## CdTe/Mg0.1875Cd0.8125Te interface on Zn0.5Cd0.5Te(001)
ML-HSE06 + spin-orbit coupling results
remark: this method failed a lab check
electron barrier from the first layer into the second: 0.2 eV

## Pd2CuAl4 (P4/mmm)
ML-DFT (r2SCAN) results
plasma frequency: 7.5 eV

## MgZnS2 (P-4m2), Rh on Zn's site, in the growth that favours it most
ML-r²SCAN with HSE06 band edges results
remark: further charges may be stable
formation energy with Fermi level in mid gap: 1.6 eV

## PdZnS2 (P-4m2), interstitial H atom
ML-DD-RSH-CAM results
remark: further charges may be stable
transition level above valence band (+1/0): 1.6 eV

## LiSc4AlSe8 (F-43m), Mg on Al's site
ML-hybrid DFT (HSE06) results
remark: further charges may be stable
transition level above valence band (0/-1): 0.1 eV

## Hf (P6/mmm), dilute Sb solute
ML-DFT (r2SCAN) results
heat of solution from its element: -0.8 eV

## Cs8(NO2)(N3)7(111) surface (Pmm2)
ML-DFT (r2SCAN) results
surface energy: 0.2 J/m²

## Sr2O(SeO3) (P213)
ML-DFT (r2SCAN) results
predicted band gap: 4.4 eV

## SrWO4 (strontium tungsten oxide) (I41/a), O interstitial
ML-hybrid DFT (HSE06) results
remark: further charges may be stable
transition level above valence band (+1/0): 1.0 eV

## YGaO3 (R-3c)
ML-DFT (r2SCAN) results
mean electron effective mass: 0.4 electron masses

## Zn9Te7ICl6 (Cm)
ML-r²SCAN+rVV10 results
predicted band gap: 0.5 eV

## Y25Ga2Co10Pt3 (R-3m)
ML-DFT (r2SCAN) results
shear modulus: 28 GPa